Machine-learning estimates, not calculations

| Crystal | Symmetry | Case | Theory | Result |
|---|---|---|---|---|
| w-aluminum nitride | - | vacancy–cobalt complex (V(N)–Coᵢ) | ML-predicted HSE06 hybrid DFT | E_b for Fermi level in the middle of the gap (energy cost of separating the pair) 0.18 eV |
| alpha-SnO | P4/nmm | B on Sn's site next to Y on Sn's site | ML-predicted HSE06 hybrid DFT | E_b for (B(Sn)–Y(Sn))²⁺ formed from B(Sn)⁺ + Y(Sn)⁺ (energy cost of separating the pair) 0.18 eV |